Estimates, from a fitted model

# ML-estimated static dielectric constant; ML-estimated atomic volume [Å³]; ML-estimated Debye temperature [kelvin]; ML-estimated highest phonon frequency [meV]; ML-estimated bulk modulus [GPa]
CuH0.12F1.88 5.6, 11.45, 333, 128, 65
Na2In4CoS2O14 9, 12.42, 378, 143, 85
Nb2Cd2Sn2O11 22, 12.30, 422, 101, 160
Ag3Sc(AsO4)2 12, 13.22, 308, 110, 90
Li3SbB0.0354Bi0.0236O4.089 11, 9.55, 529, 93.3, 90
Ba0.98La0.02FeO2.8 32, 13.31, 403, 72.0, 120
SbTeCl3O3 11, 21.4, 195, 96.9, 21.9
Rb2PbP4O12 10, 15.65, 309, 148, 33.8
TiNbRhO6 32, 10.91, 557, 103, 204
ScFe2O4 20, 11.46, 510, 83.4, 151
SrSc2Fe2O6 20, 11.99, 469, 85.4, 141
Bi6O15S2 35, 14.64, 247, 141, 60
Li2NiP2O7 6.4, 10.83, 574, 147, 72
Sc0.2In0.8N 13, 14.77, 414, 79.0, 136
K4Cu2NiF10 6.5, 13.98, 357, 67.0, 53
Ga5IO7 10, 13.83, 395, 101, 114
CaGdCuClO3 13, 14.43, 351, 77.4, 86
Ca2CdSi2O7 11, 12.98, 476, 124, 101
LuBe2In5O11 13, 11.69, 433, 105, 175
KMg3SbTeSe5 13, 28.1, 189, 37.9, 25.6
Ca2FeBrO3 13, 15.35, 364, 81.3, 78
Sm2Si2Se7 13, 25.7, 218, 57.7, 42.9
SmGaO3 20, 11.34, 513, 84.8, 185
Sr5Ta3.48Nb0.52O15 34, 13.38, 392, 112, 128